# Estimates from a network trained on simulations for possibly hypothetical materials

At the ML-r²SCAN level, a dilute solid solution of calcium in body-centered cubic Ta shows a heat of solution with respect to the pure elemental solute of 3.0 eV.

According to ML-r²SCAN+rVV10, a film of tetragonal Ba2HfS4(110) on trigonal MgCl2(0001) (remark: this method failed a lab check) has an ideal work of separation (W_sep) of 0.2 J m-2.